| Formula | Symmetry | Case | Method | Remark | Result |
|---|---|---|---|---|---|
| LiCuCO3 | P21/c | Li vacancy | ML-r2SCAN with HSE06 band edges | further charges may be stable | (−/0) level relative to the valence band maximum 0.87 eV |
| Na4UTl3Bi3S11 | R-3m | - | ML-r2SCAN | - | bulk modulus K 36.1 GPa |
| glassy CrCuB (atomic ratio Cr:Cu:B = 87:5:8) | - | - | ML-r2SCAN | a learned potential made the glass; the modulus is about 15% above a fully relaxed glass's | elastic modulus 129 GPa |
| AsPTeS glass (atomic ratio As:P:Te:S = 37:24:23:16) | - | - | ML-r2SCAN+rVV10 | a learned potential made the glass | formation energy E_f 0.09 eV per atom |